monoclinic VO₂ (space group C2/m) was studied in ML-r2SCAN, quasi-harmonic to first order, where its mean linear thermal expansion coefficient at 300 K from r2SCAN equals 4.5 ppm/°C.

rhombohedral MgZrO₃ (space group R-3) was studied in ML-r2SCAN meta-GGA, where its average linear thermal expansion coefficient at 300 K equals 8.2 ppm/°C.

orthorhombic Sb₂ZnO₄ (space group Pnma) was studied in ML-r2SCAN meta-GGA, where its average linear thermal expansion coefficient at 300 K equals 9.4 ppm/°C.

Within ML-r2SCAN meta-GGA, tetragonal Be₄B (space group P4/nmm) is found to have an average linear thermal expansion coefficient at 300 K of 10.7 ppm/°C.

Within ML-r2SCAN+U, beta-FeSO₄ is found to have an average linear thermal expansion coefficient at 300 K of 13.6 ppm/°C.

Within ML-r2SCAN, quasi-harmonic to first order, Nb2Ge (space group Pnma) is found to have a mean linear thermal expansion coefficient at 300 K from r2SCAN of 6.9 ppm/°C.

cubic ordered Sr₀.₂₅Ba₀.₇₅O (space group Pm-3m) was studied in ML-r2SCAN, quasi-harmonic to first order, where its mean linear thermal expansion coefficient at 300 K from r2SCAN equals 15.8 ppm/°C.

MnNi3 (space group Pm-3m) was studied in ML-r2SCAN meta-GGA, where its average linear thermal expansion coefficient at 300 K equals 11.2 ppm/°C.